Estimated by a model fitted to DFT

Compound	Symmetry	Case	Theory	Remark	Result
wurtzite AlN	-	-2 state of S_N with a neighbouring V_N	surrogate r2SCAN	-	rate-limiting migration barrier 4.96 eV
ZnO	P63mc	interstitial silicon diffusion, wurtzite, charge 0	ML-estimated HSE06	-	long-range migration barrier 1.01 eV
4H-carborundum	-	vanadium interstitial next to the Cl interstitial	ML-HSE06	shallow levels aren't counted	(2+/+) level relative to the valence band maximum 1.79 eV
Sc2O3	Ia-3	Re migration by the vacancy mechanism, bixbyite, on Sc's site, paired with a vacancy of Sc, charge +1	surrogate r2SCAN	-	migration barrier 3.31 eV
zinc-blende ZnS	-	Cl occupying one S site immediately neighbouring the F-on-S substitution	ML-HSE06	-	energy released by the reaction Cl_S(+1) + F_S(+1) → Cl_S–F_S(+2) -0.2 eV
HfO2	P21/c	In on interstitial sites [+1], monoclinic	surrogate r2SCAN	-	kinetic barrier to long-range diffusion 2.37 eV
alpha-quartz SiO2	-	interstitial Cu next to interstitial H	estimated HSE06	-	binding energy of the 0 complex 2.32 eV
rutile TiO2	P42/mnm	Fe on Ti's site next to interstitial vanadium (V, which isn't a vacancy)	ML-HSE06	-	E_b (isolated defects minus complex) for Fe_Ti (q = -1) + vanadium_i (q = +1) ⇌ (Fe_Ti–vanadium_i) (q = 0) 0.46 eV
wurtzite GaN	-	Ga on the N sublattice directly beside the Mn-on-Ga substitution	ML-estimated HSE06	-	energy released by the reaction Ga_N(0) + Mn_Ga(-1) → Ga_N–Mn_Ga(-1) 1.28 eV
Si-I	-	complex of Au replacing a Si atom and Sn replacing a Si atom	ML-predicted HSE06	-	pair binding energy for a Fermi level at the valence band's top 0.29 eV
monoclinic ZrO2	-	In_Zr-Y_Zr pair	surrogate HSE06	-	fixed-charge binding energy (q = 0) 1.16 eV
alpha-Al2O3	R-3c	K on Al's site next to interstitial vanadium (V, which isn't a vacancy)	ML-estimated HSE06	-	E_bind (positive if bound) for (K_Al-vanadium_i) (q = +2) formed from K_Al (q = -1) + vanadium_i (q = +3) 2.29 eV